Estimated by a model fitted to DFT

- R3m GeTe(11-20) on P-3m1 SrMg2N2(10-11): ML-predicted r2SCAN+rVV10 work of separation 0.6 J/m2
- CuZn(110) on a rutile-structured SnO2(110) substrate: ML-predicted r2SCAN+rVV10 (remark: this method failed a lab check: a work of adhesion's change between two substrates) work of separation 1.6 J/m2
- orthorhombic Pd2B(110)/cubic ScPt(110): ML-predicted r2SCAN+rVV10 work of separation 2.6 J/m2
- Li(110) on a Mg-terminated aluminium diboride-structured MgB2(0001) substrate: ML-predicted r2SCAN+rVV10 (remark: this method has passed no lab check, and failed one on pairs that react) work of separation 1.4 J/m2